Estimates, from a fitted model

For each compound: ML-estimated effective electron mass [m0]; ML-estimated band gap [eV]; ML-estimated thermal conductivity [W/(m K)]
P4Se8Sn: 0.58, 1.9, 1.24
BrLaTe: 0.65, 1.9, 0.99
Cd1.15In1.7Sn0.15O1.2S2.8: 0.196, 2.4, 2.34
Cd1.11Ca0.04In1.7Sn0.15O4: 0.222, 3.2, 4.32
CZn2: 0.168, 1.3, 13.6
Mg0.25Cd0.9In1.7Sn0.15O4: 0.226, 3.2, 4.88
Rb3S3Se: 0.80, 2.0, 0.70
MgSe3Zn2: 0.173, 3.2, 4.14